Rough figures, taken from calculations and perturbed at random

Task: estimate the approximate HSE06 result for the nearest-neighbour configuration of Ti on the Hf sublattice and the Sc-on-Hf substitution in polar orthorhombic HfO2.
Answer: transition level for -1/-2 relative to the VBM 4.13 eV

Q: What does approximate HSE06 give for As in place of one N atom in wurtzite AlN (remark: As_N can rearrange into a lower defect)?
A: The ε(+2/+1) referenced to the valence band edge is 0.13 eV.